Approximate values: calculated results with some random noise added.

Note on F<sub>i</sub> diffusion in hexagonal La<sub>2</sub>O<sub>3</sub> (1- charge state): barrier to migration along the (0 0 1) plane with approximate r²SCAN is 1.2 eV.
Density functional theory with approximate r²SCAN puts the migration barrier in all three dimensions for H<sub>i</sub> diffusion in bcc Nb at 0.2 eV.
What does approximate r²SCAN give for the migration barrier in all three dimensions of vacancy-assisted diffusion of substitutional chromium on copper sites in fcc Cu? about 1.3 eV.
When Mo migration by the interstitial mechanism in CaF2 (Fm-3m, fluorite-type, charge +2) (remark: r2SCAN's barrier changed by -0.50 eV from the smaller supercell to the larger, so it may not be converged in the cell's size; The program warned of excitonic_instability at the lowest form or on the highest hop, so an electronic state may not be the lowest; At the highest saddle the closed shell isn't the lowest electronic state; If the spin changes on the way, to 2 unpaired electrons, the barrier in r2SCAN in the smaller cell could be as low as 3.77 eV; If the spin changes on the way, to 4 unpaired electrons, the barrier in r2SCAN could be as low as 2.74 eV; If the spin changes on the way, to 4 unpaired electrons, the barrier in HSE06 could be as low as 2.74 eV) is treated with approximate r²SCAN, the migration barrier in all three dimensions is about 4.7 eV.
Applied to S migration by the vacancy mechanism in SiC (F-43m, 3C, on Si's site, paired with a vacancy of Si, charge 0, unpaired electrons: 2), approximate r²SCAN gives the migration barrier in all three dimensions as 4.3 eV.
Approximate r²SCAN puts the migration barrier in all three dimensions for He<sub>i</sub> diffusion in zinc-blende ZnSe (neutral charge state) at 0.92 eV.
The approximate HSE number for the migration barrier in all three dimensions of La migration by the interstitial mechanism in SnO2 (P42/mnm, rutile, charge +3) (remark: The lowest form's or the saddle's largest moves, in the smaller cell and then in HSE06, add up to over 0.8 Å, so HSE06's value is less sure) is about 2.32 eV.
We consider Br<sub>i</sub> diffusion in θ-Al<sub>2</sub>O<sub>3</sub> (1+ charge state), for which the approximate r²SCAN migration energy along [0 1 0] is 0.0 eV.
Applied to He<sub>i</sub> diffusion in bixbyite In<sub>2</sub>O<sub>3</sub> (neutral charge state), approximate HSE gives the migration barrier in all three dimensions as 0.44 eV.
For C<sub>i</sub> diffusion in zinc-blende ZnSe (neutral charge state, unpaired electrons: 2) (remark: If the spin changes on the way, to 0 unpaired electrons, the barrier in r2SCAN could be as low as 0.99 eV; If the spin changes on the way, to 0 unpaired electrons, the barrier in HSE06 could be as low as 0.88 eV; In r2SCAN, in the smaller cell, this record's own spin lies at only 0.86 eV at the highest saddle of the path with 0 unpaired electrons), we find the approximate HSE migration barrier in all three dimensions to be about 1.5 eV.
For Cu migration by the interstitial mechanism in CaF2 (Fm-3m, fluorite-type, charge +2, unpaired electrons: 1), the migration barrier in all three dimensions at the approximate r²SCAN level of theory is about 1.99 eV.
[approximate r²SCAN] The migration energy along [0 1 0] for H<sub>i</sub> diffusion in orthorhombic Si<sub>2</sub>N<sub>2</sub>O (1- charge state) is 0.68 eV.
The entry for Mn migration by the interstitial mechanism in InP (F-43m, zinc-blende, charge +2, unpaired electrons: 5) records the approximate HSE migration barrier in all three dimensions as about 1.1 eV.
System: vacancy-assisted diffusion of substitutional sulfur on silicon sites in 4H-SiC (2- charge state); functional: approximate r²SCAN; barrier to migration along the (0 0 1) plane: 4.43 eV.
Approximate r²SCAN migration barrier in all three dimensions for vacancy-assisted diffusion of substitutional magnesium on aluminum sites in zinc-blende AlAs (4- charge state) (remark: The guest and the vacancy have formal charges of one sign, so they may repel, and be kept together only by the definition; In r2SCAN a form with the empty site further from the guest, or the host further rearranged, lies up to 0.3 eV below the lowest compact form; The r2SCAN search in 216 sites also met a path whose top is at only about 1.5 eV): 1.62 eV.
For the barrier to migration along the (0 0 1) plane of Ru migration by the interstitial mechanism in SiC (P63mc, 4H, charge +2), approximate HSE yields about 3.3 eV.
Note on Be migration by the interstitial mechanism in CdTe (F-43m, zinc-blende, charge +2): migration barrier in all three dimensions with approximate HSE is 1.17 eV.
If approximate r²SCAN is used for Ge<sub>i</sub> diffusion in rutile SnO<sub>2</sub> (4+ charge state), the resulting migration energy along [0 0 1] is 0.39 eV.
